Estimates, from a fitted model

# ML-estimated transverse sound velocity [km/s]; ML-estimated incompressibility [GPa]
Mg2.99Er0.01Sb2 is 1.96 38.3
Pm-3n Na8Zn16.52Cu1.48Sb28 is 1.93 43.4
Fd-3m Ni0.89Fe0.11Al2O4 is 4.56 215
AuH6Sr4O3 is 2.46 47.7
BaHfSe3 is 2.10 62
ZrNiBi is 2.24 110
GdAgSnTeSe2 is 1.75 45.6
Ti0.35Hf0.65B1.97 is 5.4 251
InGeTe2.4S0.6 is 1.61 32.8
Cd2SmAlTe5 is 1.66 33.2
VZnMoO is 3.23 182
Ag2S0.95O0.05 is 1.23 64
Cs2Zn5BSb5 is 1.74 31.9
C14Cl2F9 is 1.52 9.8
LuNi0.99Co0.01Sb is 2.57 107
Nb3N5 is 4.49 287